Compound; Symmetry; Case; Theory; Remark; Result
LaNiSnSi; Cmcm; -; ML-DFT-r2SCAN; -; estimated bandgap 0.00 eV
HfW2S6; P-31m; Vac_S⁰, sulfur-rich environment; ML-r2SCAN+rVV10; -; defect formation energy 3.19 eV
FrLi(AgH2)2; P6222; -; ML-DFT-r2SCAN; -; effective mass of a hole (m*_h) 1.11 mₑ
glassy (TiO2)0.545(La2O3)0.212(SiO2)0.242; -; -; ML-DFT-r2SCAN; a learned potential made the glass; formation energy per atom (ΔE_f) -3.27 eV per atom